Estimates for ideal, clean interfaces

{"compound": "Fd-3m PrPt2(110) grown on P6/mmm HfB2(10-11)", "method": "ML-predicted r²SCAN+rVV10", "work of separation [J/m²]": 3.4}
{"compound": "P4/nmm Ba2OTe(001) on F-43m BeS(110)", "method": "ML-predicted r²SCAN+rVV10", "work of separation [J/m²]": 0.4}
{"compound": "P-3m1 Co2AlSi2(01-11) grown on Fm-3m Ba2MgWO6(100)", "method": "ML-predicted r²SCAN+rVV10", "remark": "this method failed a lab check: work of separation", "work of separation [J/m²]": 1.6}
{"compound": "Pnma YCuS2(100) grown on Pnnm In4Se3(010)", "method": "ML-predicted r²SCAN+rVV10", "work of separation [J/m²]": 0.5}
{"compound": "interface between Hf(0001) and Li2SiO3(100)", "method": "ML-predicted r²SCAN+rVV10", "remark": "this method failed a lab check: a work of adhesion's change between two substrates", "work of separation [J/m²]": 1}
{"compound": "Pm-3m MgAg(100) grown on I4/mmm Ca4As2O(001)", "method": "ML-predicted r²SCAN+rVV10", "remark": "this method failed a lab check: work of separation", "work of separation [J/m²]": 0.9}
{"compound": "Fm-3m Co(111) grown on P6/mmm YB2(10-11)", "method": "ML-predicted r²SCAN+rVV10", "work of separation [J/m²]": 3.1}
{"compound": "interface between Re(0001) and Ni2Si(101)", "method": "ML-predicted r²SCAN+rVV10", "remark": "this method has passed no lab check, and failed one on pairs that react", "work of separation [J/m²]": 4.6}
{"compound": "Fd-3m LaMg2(111) grown on P6/mmm YSi2(10-11)", "method": "ML-predicted r²SCAN+rVV10", "work of separation [J/m²]": 2}
{"compound": "C2/c LaNbO4(010) grown on Immm RbO(011)", "method": "ML-predicted r²SCAN+rVV10", "work of separation [J/m²]": 0.4}
{"compound": "Fm-3m Ni(100) grown on Im-3m Ir3Ge7(100)", "method": "ML-predicted r²SCAN+rVV10", "work of separation [J/m²]": 3.6}
{"compound": "Cmcm HfSi2(001) grown on I4_1md NbP(001)", "method": "ML-predicted r²SCAN+rVV10", "work of separation [J/m²]": 3.7}